Values estimated by a neural network for possibly hypothetical materials (not simulated directly):

1. Cu2TeS3 (space group Cc), (010) surface, from the bulk band edges: ML-HSE06 ionization potential 5.7 eV
2. BaMnO3 (space group P-6m2), (0001) surface, from the bulk band edges: ML-HSE06 ionization potential 5.2 eV
3. O₅VW(010) surface (space group Pnma, no. 62), from the bulk band edges: ML-r²SCAN+U ionization potential 6.9 eV
4. CsB4C2N3 (space group Pmn21), (110) surface, from the bulk band edges: ML-r²SCAN ionization potential 3.5 eV
5. NbO₆Ra₂Sm(110) surface (space group Fm3̄m, no. 225), from the bulk band edges: ML-HSE06 (remark: 4f levels left out) ionization potential 6.5 eV
6. O₉Sn₂Sr₃V(001) surface (space group C2/m, no. 12), from the bulk band edges: ML-r²SCAN+U ionization potential 4.2 eV
7. BaLu₂O₄(001) surface (space group Pnma, no. 62), from the bulk band edges: ML-HSE06 ionization potential 5.7 eV
8. In₄KNaSe₁₂Y₆(001) surface (space group C2, no. 5), from the bulk band edges: ML-HSE06 ionization potential 3.6 eV
9. α-selenious anhydride(110) surface, from the bulk band edges: ML-HSE06 ionization potential 8.5 eV
10. C₁₀H₁₂N₄O(010) surface (space group P2/c, no. 13), from the bulk band edges: ML-HSE06 ionization potential 5.8 eV
11. C₁₁H₁₃N₂O₂PS(001) surface (space group P1̄, no. 2), from the bulk band edges: ML-r²SCAN+rVV10 ionization potential 5.5 eV
12. Mg₂P₂Sr(0001) surface (space group P3̄m1, no. 164), from the bulk band edges: ML-HSE06 ionization potential 4.1 eV
13. MoO₁₂Pt₄SeZn₂(001) surface (space group P1̄, no. 2), from the bulk band edges: ML-HSE06 ionization potential 6.7 eV
14. Mn2SnF8 (space group C2/m), (201) surface, from the bulk band edges: ML-HSE06 ionization potential 8.2 eV
15. NNaSn(112̄3) surface (space group R3m, no. 160), from the bulk band edges: ML-HSE06 ionization potential 3.7 eV
16. Al₂BeO₅Sr(001) surface (space group P2₁/c, no. 14), from the bulk band edges: ML-HSE06 ionization potential 7.4 eV
17. BaN₂Zr(001) surface (space group P4/nmm, no. 129), from the bulk band edges: ML-HSE06 ionization potential 2.5 eV
18. GdFeO3-type O₃PrTi(100) surface, from the bulk band edges: ML-r²SCAN+U (remark: 4f levels left out) ionization potential 3.3 eV
19. AlCrFeO₄(021) surface (space group C2/c, no. 15), from the bulk band edges: ML-r²SCAN ionization potential 4.4 eV
20. BaGe₂O₅ (barium digermanate) (space group P1̄, no. 2), (110) surface, from the bulk band edges: ML-HSE06 ionization potential 7.4 eV
21. Cu₂CdGeS₄ (copper cadmium germanium sulfide) (space group Pc, no. 7), (010) surface, from the bulk band edges: ML-r²SCAN ionization potential 5.2 eV
22. AgAlO(MoO4) (space group C2/c), (110) surface, from the bulk band edges: ML-HSE06 ionization potential 7.6 eV
23. C₄₀H₂₄S₂(001) surface (space group P1̄, no. 2), from the bulk band edges: ML-HSE06 ionization potential 4.8 eV
24. Sr2CaSb2 (space group P-3m1), (10-10) surface, from the bulk band edges: ML-r²SCAN+rVV10 ionization potential 2.7 eV